Machine-learning estimates, not calculations

ML-estimated hybrid DFT (HSE06) predicts that a defect pair of a Ca atom occupying a Si lattice site and a C atom occupying a Si lattice site in α-quartz SiO2 in P3221 has a binding energy (positive if they attract) (C_Si(0) + Ca_Si(-2) → C_Si–Ca_Si(-2)) of 1.13 eV.